Estimates, from a fitted model

Columns: ML-estimated band gap [electron-volts]; ML-estimated formation enthalpy [eV/atom]; ML-estimated highest phonon frequency [wavenumbers]
silver barium tin sulfide Ag₂.₁₄Ba₆Sn₄.₈₆S₁₆ | 2.05 -1.3 380
tin tantalum oxide Sn₀.₉₆Ta₀.₀₄O₂ | 3.95 -2.0 800
potassium yttrium telluride KY₇Te₁₁ | 1.16 -1.6 190
strontium iron selenide SrFe₃Se₄ | 0.49 -0.8 290
CsPbBr₁.₃Cl₁.₇ | 2.66 -1.6 150
GeS1.9O0.1 | 3.35 -0.50 570
IrBO₄ | 1.09 -1.5 1100
La₂Ni₂Se₂O₃ | 0.92 -2.2 520
MnHf(BO₃)₂ | 4.67 -2.9 1300
Y₂SiPbSe₆ | 1.70 -1.3 430
Sc₀.₂Al₀.₈SiAgSe₄ | 2.53 -0.72 450
Ge₀.₀₁Sb₀.₉₉TeRu | 0.49 -0.33 270
Si₀.₆Ge₀.₄O₂ | 7.09 -2.7 1100
silver cerium telluride Ag₉CeTe₆ | 0.52 -0.37 180
AgC₀.₇S₀.₃N | 3.42 0.33 2100
Zr0.7Ti0.3S3 | 1.54 -1.5 550
copper aluminum gallium telluride CuAl₀.₁Ga₀.₉Te₂ | 1.35 -0.37 270
KCuHgSnSe4 | 1.13 -0.56 250
Ba₆Ge₆H₁₂O₂₄ | 5.35 -2.1 2100
Ba₃Pr₀.₂₅Er₁.₇₅P₄S₁₆ | 3.29 -1.4 590
tetragonal CuSbSO (P4/nmm) | 1.43 -0.75 510
Cs7La3Cd3SiSe13 | 2.63 -1.5 330
Be0.7Mg0.3Ag2GeS4 | 2.83 -0.57 530
Cs₂Ge₃(PS₅)₂ | 2.90 -0.67 550